Estimated by a model fitted to DFT

According to ML-estimated r²SCAN+rVV10, a hexagonal Dy(0001)/L12 TmIn<sub>3</sub>(100) stack has a work of separation (WoS) of 2.34 J/m2.

At the ML-estimated r²SCAN+rVV10 level, a tetragonal WSi<sub>2</sub>(110)/tetragonal Ga<sub>2</sub>Te<sub>5</sub>(100) stack (remark: this method failed a lab check: work of separation) shows a work of separation (WoS) of 1.49 J/m2.

At the ML-estimated r²SCAN+rVV10 level, a face-centered cubic Pt(111)/B2 YbIn(100) stack shows a work of separation (WoS) of 3.73 J/m2.

At the ML-estimated r²SCAN+rVV10 level, Pm-3m ErMg(110) on Pnma SrTa2O6(001) (remark: this method failed a lab check: work of separation) shows a work of separation (WoS) of 1.97 J/m2.